Bi₂Ca₃SrBa₄O₉ [Pna2₁, orthorhombic] (at T = 300 K) was studied in ML-r2SCAN+rVV10, where its isotopically pure lattice thermal conductivity equals 1.6 W/(m K).
Within ML-r²SCAN, Na₂GeO₃ [C2/c, monoclinic] (at T = 300 K) is found to have an isotopically pure lattice thermal conductivity of 4 W/(m K).